Learned estimates of DFT results for known or invented materials (not simulated directly):

[ML-r2SCAN] tetragonal Ag3BF3Mg3Zr9 (space group P4/mmm, no. 123): predicted Eg = 0.00 eV
[ML-r2SCAN] HfO2 with a Sb3Ag metal gate (remark: a learned potential made the glass; this method failed a lab check): effective work function (EWF) = 4.56 eV
[ML-r2SCAN] HfO2 with a ReW metal gate (remark: a learned potential made the glass; this method failed a lab check): effective work function (EWF) = 4.00 eV
[ML-HSE06] rhombohedral As4CdGa4S (space group R3m, no. 160), gallium antisite on the cadmium site (remark: further charges may be stable): charge-state transition level (+/0) referenced to the VBM = 1.26 eV
[ML-r2SCAN+rVV10] orthorhombic InP3Sr3 (space group Cmce, no. 64): effective mass of holes = 0.89 m_e
[ML-r2SCAN+rVV10] orthorhombic ZrTe5(010)/tetragonal TiAlN2(001) [rock salt (100)] junction (remark: this method failed a lab check): work of separation W_sep = 1.15 J/m²
[ML-r2SCAN+rVV10] tetragonal ordered ScBr1.5Cl1.5 (space group I-4m2, no. 119), temperature: 300 K: isotopically pure lattice thermal conductivity = 1.24 W/m·K
[ML-r2SCAN with HSE06 band edges] Ag3Sb on CdS(0001) (remark: this method failed a lab check): ΦBn = 0.36 eV